# Approximate values from a learned model for materials that may not exist (not first-principles results)

Q: What does ML-r2SCAN+rVV10 with HSE06 band edges give for a film of tetragonal NbTe4(100) on orthorhombic antiperovskite Sr3SiO(010) (remark: this method failed a lab check)?
A: The Schottky barrier height for electrons is 0.73 eV.

Q: What does ML-r2SCAN+rVV10 with HSE06 band edges give for a film of cubic TaIr3(100) on cubic MgS(100) (remark: this method failed a lab check)?
A: The Schottky barrier height for electrons is 0.75 eV.

Task: estimate the ML-r2SCAN+rVV10 with HSE06 band edges result for a film of cubic ZrN(100) on monoclinic InGa3N4(010) [wurtzite (11-20)] (remark: this method failed a lab check).
Answer: Schottky barrier height for electrons 0.15 eV

Task: estimate the ML-r2SCAN+rVV10 with HSE06 band edges result for a film of trigonal Co2AlSi2(0001) on monoclinic Li3TaO4(001) (remark: this method failed a lab check).
Answer: Schottky barrier height for electrons 1.85 eV

Q: What does ML-r2SCAN+rVV10 with HSE06 band edges give for Pm-3m PdCu3(100) on Cm B4C(010) (remark: this method failed a lab check)?
A: The Schottky barrier height for electrons is 2.44 eV.

Q: What does ML-r2SCAN+rVV10 with HSE06 band edges give for a film of tetragonal Nb5Se4(110) on cubic NaF(100) (remark: this method failed a lab check)?
A: The Schottky barrier height for electrons is 2.93 eV.

Task: estimate the ML-r2SCAN+rVV10 with HSE06 band edges result for R-3m Bi4Se3(0001) on Immm Na2PtO2(001) (remark: this method failed a lab check).
Answer: Schottky barrier height for electrons 2.43 eV

Task: estimate the ML-r2SCAN+rVV10 with HSE06 band edges result for a film of rhombohedral Ni3S2(10-11) on trigonal Ag2BaS2(0001) (remark: this method failed a lab check).
Answer: Schottky barrier height for electrons 0.84 eV